| formula | theory | remark | density [g/cm³] |
|---|---|---|---|
| amorphous Si71Al16Ti13 oxide | ML-r²SCAN+rVV10 | a learned potential made the glass | 2.4 |
| amorphous Sn34Zn34Ga17Ge15 oxide | ML-r²SCAN+rVV10 | a learned potential made the glass | 5.8 |
| silicon lithium oxide glass (Si₀.₆₅Li₀.₃₅O₁.₄₇₅) | ML-r²SCAN+rVV10 | a learned potential made the glass | 2.3 |
| glassy Fe-B-Hf (29 at.% B and 9 at.% Hf, balance Fe) | ML-DFT (r2SCAN) | a learned potential made the glass | 8.4 |
| aluminum silicon tungsten oxide glass (Al₀.₅₁Si₀.₄₃W₀.₀₆O₁.₈₀₅) | ML-r²SCAN+rVV10 | a learned potential made the glass | 2.9 |
| Si-Al-Ca-O glass (cation ratio Si:Al:Ca = 76:13:11) | ML-r²SCAN+rVV10 | a learned potential made the glass | 2.4 |
| silicon calcium zirconium oxide glass (Si₀.₅Ca₀.₃₁Zr₀.₁₉O₁.₆₉) | ML-r²SCAN+rVV10 | a learned potential made the glass | 3.2 |
| amorphous Sn57Zn27In16 oxide | ML-r²SCAN+rVV10 | a learned potential made the glass | 6.5 |
| amorphous La49Nb47Ti4 oxide | ML-r²SCAN+rVV10 | a learned potential made the glass | 5.5 |
| yttrium tantalum hafnium oxide glass (Y₀.₅₃Ta₀.₃₅Hf₀.₁₂O₁.₉₁) | ML-r²SCAN+rVV10 | a learned potential made the glass | 7.0 |
| amorphous Hf68Si25La7 oxide | ML-r²SCAN+rVV10 | a learned potential made the glass | 7.4 |
| Hf-Si-Te glass (33 at.% Si and 30 at.% Te, balance Hf) | ML-r²SCAN+rVV10 | a learned potential made the glass | 8.2 |
| amorphous In57Zn31W12 oxide | ML-r²SCAN+rVV10 | a learned potential made the glass | 6.7 |
| amorphous As42Se23Te16S19 | ML-r²SCAN+rVV10 | a learned potential made the glass | 4.3 |
| Se-As-S glass (32 at.% As and 25 at.% S, balance Se) | ML-r²SCAN+rVV10 | a learned potential made the glass | 3.9 |
| amorphous Zn67B21Mg12 oxide | ML-r²SCAN+rVV10 | a learned potential made the glass | 4.6 |